Approximate values from a learned model for possibly hypothetical materials

[ML-r2SCAN+rVV10] monoclinic NaH14C11N11 in P21/c: conduction-band effective mass = 7.5 m_e
[ML-r2SCAN+rVV10] ScPaS4 in R-3m: conduction-band effective mass = 2.8 m_e
[ML-r2SCAN+rVV10] Sr2(CN2)Cl2 in C2/m: conduction-band effective mass = 0.57 m_e
[ML-r2SCAN] monoclinic NaBi(CO3)2 in C2/c: conduction-band effective mass = 2.13 m_e
[ML-r2SCAN+rVV10] triclinic Na2(S6)(MgF6)2 in P-1: conduction-band effective mass = 5.3 m_e
[ML-r2SCAN+rVV10] monoclinic BaSr2Hf3Mg3Te8Se4 in P21: conduction-band effective mass = 0.60 m_e
[ML-r2SCAN] SrCo3Pb2F15 in P3m1: conduction-band effective mass = 33 m_e
[ML-r2SCAN] LiScRhBi in F-43m: conduction-band effective mass = 0.96 m_e